Surrogate-model predictions for materials that may not exist (not first-principles results):

Task: estimate the ML-r2SCAN+rVV10 result for Ca2LaN (P4/nmm).
Answer: imaginary dielectric function ε_2 (interband only) at 0.75 eV 33.0

Q: What does ML-DFT-r2SCAN give for Cu4Pd2AuNi (Cmcm)?
A: The second-order elastic constant C44 is 73.4 GPa.

Task: estimate the ML-DFT-r2SCAN result for SrSn12Ir6Pd2Rh3 (I41md).
Answer: T_lum (film thickness 10 nm) 25.6 %

Q: What does ML-r2SCAN+rVV10 with HSE06 band edges give for ZrB2(10-11) [P6/mmm]/ScAlO3(100) [Pnma], fit 3 (remark: this method failed a lab check)?
A: The p-type Schottky barrier height is 4.38 eV.